ML estimates for materials that may not exist (not simulated directly).

formula & method & remark & result \\
\hline
In0.4375Al0.5625As0.6875Sb0.3125/AlGaSb (43.75% Al) interface, strained to InAs0.5625P0.4375 (001) & ML-HSE06+SOC & this method failed a lab check & conduction band discontinuity ΔE_c (positive if higher in Al0.4375Ga0.5625Sb) 0.41 eV \\
Ge/In0.0625Ga0.9375As0.6875P0.3125 interface, strained to GaP (001) & ML-HSE06+SOC & this method failed a lab check & conduction band discontinuity ΔE_c (positive if higher in In0.0625Ga0.9375As0.6875P0.3125) 0.18 eV \\